Estimates for ideal, clean interfaces

Pm-3m TbMg(100) grown on Pnnm PtGe2(110) / estimated r2SCAN+rVV10 / ideal work of separation 2.92 J m-2
Ta(110) on MgTiO3(10−14) (ilmenite type) / estimated r2SCAN+rVV10 (remark: this method failed a lab check: a work of adhesion's change between two substrates) / ideal work of separation 1.98 J m-2
Pmmn RuB2(110) grown on Pnma PdSi(111) / estimated r2SCAN+rVV10 / ideal work of separation 3.25 J m-2
P63/mmc Co(10-11) grown on Pa-3 PdSb2(100) / estimated r2SCAN+rVV10 / ideal work of separation 2.25 J m-2
Fm-3m ZrN(100) grown on P63/mmc TiSe(10-10) / estimated r2SCAN+rVV10 / ideal work of separation 0.93 J m-2
Pm-3m LuPd(100) grown on P63/mmc Ti3Al(0001) / estimated r2SCAN+rVV10 / ideal work of separation 3.48 J m-2
R-3m PtCoO2(01-12) grown on Fddd SrN6(113) / estimated r2SCAN+rVV10 (remark: this method failed a lab check: work of separation) / ideal work of separation 0.82 J m-2
Pm-3m LaCd(111) on Pm-3m MgAg(111) / estimated r2SCAN+rVV10 / ideal work of separation 2.06 J m-2
P-421c Pd4S(110) on Fm-3m Ag(100) / estimated r2SCAN+rVV10 / ideal work of separation 2.82 J m-2
NiAl(110) on C(001) (diamond structure) / estimated r2SCAN+rVV10 (remark: this method failed its lab check) / ideal work of separation 3.41 J m-2
Fd-3m LaPt2(100) grown on Fm-3m Rh(100) / estimated r2SCAN+rVV10 / ideal work of separation 4.04 J m-2
Ga(010) on SrO(001) (rock salt type) / estimated r2SCAN+rVV10 (remark: this method failed a lab check: a work of adhesion's change between two substrates) / ideal work of separation 0.81 J m-2